| Crystal | Symmetry | Case | Method | Remark | Result |
|---|---|---|---|---|---|
| LiCo2B2 | I4/mmm | Li–B exchange defect, charge: 0 | ML-DFT-r2SCAN | - | formation energy of a close antisite pair 2.85 eV |
| La2Mn(AsO4)2 | R32 | (10-11) surface plane | ML-r2SCAN+U | - | IP 4.84 eV |
| ZrTi2VC4 | Cmmm | vacancy-mediated Ti self-diffusion, path: the easiest | ML-r2SCAN on a learned potential's paths | - | migration barrier 3.59 eV |
| Y3Ge5 contact on InGaAs2(001) | - | - | ML-DFT-r2SCAN | - | areal energy density of the interface -0.19 J/m² |
| VS3O9 | Cc | - | ML-r2SCAN+U and HSE06 | - | optical permittivity ε_opt 2.79 |
| lithium in titanium at 600 K | - | - | ML-DFT-r2SCAN | - | free energy of grain boundary segregation -0.16 eV |
| RbZn4As3 | P4/mmm | - | ML-r2SCAN+rVV10 | - | bulk modulus K 41.5 GPa |
| LiGa(SeO3)2 | I-42d | temp. 300 K | ML-DFT-r2SCAN | - | lattice thermal conductivity κl in the absence of isotopic disorder 3.3 W/(m·K) |
| PbHf0.25Ti0.75O3/KTaO3 on SrTiO3(001) | - | - | an ML model of a dielectric-dependent hybrid with spin–orbit coupling | this method failed a lab check | CBO (KTaO3 relative to PbHf0.25Ti0.75O3) 0.18 eV |
| Nd7YMg3Cd21O36 | P63mc | (10-15) surface plane, from the bulk band edges | ML-r2SCAN+rVV10 | 4f levels left out | IP 5.37 eV |
| GaN with an a-Zn0.6Y0.4O0.73N0.31 overlayer | - | - | ML-r2SCAN with hybrid band edges | a learned potential made the glass; this method failed a lab check | CBO (Zn0.6Y0.4O0.73N0.31 relative to GaN) -0.07 eV |
| Ca2ZnWO6 | Fm-3m | (100) surface plane, from the bulk band edges | ML-DFT-HSE06 | - | IP 5.76 eV |
| melt-quenched amorphous Bi-Ti-O (cation ratio Bi:Ti = 90:10) | - | - | ML-DFT-r2SCAN | a learned potential made the glass | static dielectric constant 26.7 |
| BaTiO3/BiGaO3 heterojunction (substrate: K0.5Ag0.5NbO3(001)) | - | - | an ML model of a dielectric-dependent hybrid with spin–orbit coupling | this method failed a lab check | VBO (BaTiO3 relative to BiGaO3) -0.70 eV |
| melt-quenched amorphous Te-Zr (21 at.% Zr, balance Te) | - | - | ML-DFT-r2SCAN | a learned potential made the glass | static dielectric constant 27.0 |
| ScAlP | I4/m | - | ML-r2SCAN+rVV10 | - | bulk modulus K 93 GPa |